Estimates, from a fitted model

For each compound: ML-estimated energy gap [electron-volts]; ML-estimated average atomic volume [Å³]; ML-estimated Young modulus [GPa]; ML-estimated bulk modulus [GPa]; ML-estimated melting point T_m [K]
EuInO3 | 3.16, 13.53, 170, 167, 2100
Al1.7Ga0.3O3 | 7.98, 8.84, 370, 238, 2000
Na2B2GeSe6 | 2.42, 24.2, 26, 19.1, 750
Mg0.64Mn0.36GeN2 | 3.01, 12.05, 200, 158, 1700
C2/c RbInTe2 | 2.01, 38.9, 23, 16.1, 980
Zn0.7S0.79Ga0.3P0.21 | 2.80, 20.1, 100, 73, 1600
Na2LiGaP2 | 1.87, 19.40, 65, 39.2, 1100
Ba3V3BO12 | 3.03, 15.27, 74, 59, 1400
Cu0.59Ni0.41TiO3 | 2.31, 10.26, 190, 157, 1700
K0.8H0.2NbS2O8 | 3.69, 14.30, 46, 24.1, 900
SrGeS3 | 3.04, 24.5, 50, 38.0, 1200
SCl4 | 3.26, 28.2, 11, 7.4, 250
In0.08Ga0.92N | 2.97, 11.80, 260, 188, 2100
Cs3Ho2Cl9 | 6.82, 32.1, 24, 18.3, 1100
V0.05Mn0.95O | 3.58, 11.10, 140, 147, 2000
MnCdSe2 | 2.44, 26.5, 39, 51, 1400
K7Zr3Cr3Te3S11 | 1.28, 24.7, 56, 40.1, 1400
Rb2SeBr6 | 2.05, 32.4, 20, 16.1, 880
Bi1.9Pb0.1S3 | 1.21, 25.1, 49, 37.3, 1000
Sr2Cu2ZrS5 | 1.49, 20.8, 79, 61, 1500
Cs0.98N0.02F | 8.02, 27.3, 24, 23.9, 890
HgBr2C2Cl2N | 3.64, 24.9, 11, 9.4, 360
LiYbMnO3 | 2.85, 11.31, 150, 113, 1700
InSnSbSe | 0.27, 29.5, 43, 37.3, 840
HgH4Br3N | 3.11, 18.29, 16, 14.8, 450
Cs5AlS4 | 3.47, 36.2, 18, 18.4, 1100
CuBiO2 | 1.75, 16.07, 68, 80, 1300
Cs2LiLuCl6 | 7.79, 28.4, 31, 23.7, 1000
CsAs2.3P0.7S8 | 2.42, 26.7, 20, 13.9, 710
PbOF | 2.54, 15.01, 79, 71, 1000
Rb0.12K1.88Pb2Ge2O7 | 3.75, 17.71, 52, 40.2, 1100
ErCu9Sb3Se12S | 0.85, 22.4, 54, 54, 960